ML-r²SCAN predicts that CuK8Bi2 (C2/m) has a lowest plasma frequency of 1.09 eV.
ML-r2SCAN+rVV10 predicts that CuAu(101) on top of TaN(110) (rock salt type) (remark: this method failed a lab check) has a contact angle of 1 degrees.
ML-r2SCANh gives V5GaB2 (Immm) a volume of 11.5 Å³ per atom.
ML-r²SCAN gives HfNiSn4 (I4/mcm) a density of 9.1 g/cm³.
ML-r²SCAN gives ScSbAl₄Si₂ (R3̄m) an interband ε2 (5 eV) of 9.8.
ML-r²SCAN gives Zr₂TaIr₉ (P4/mmm) an elastic constant (C66) of 216.0 GPa.
ML-r²SCAN predicts that TaNb₆Ga (Pm3̄) has a Poisson ratio of 0.322.
ML-r²SCAN gives BaGa₂O₄ (P2₁) a magnetic moment of 0.000 μB per atom.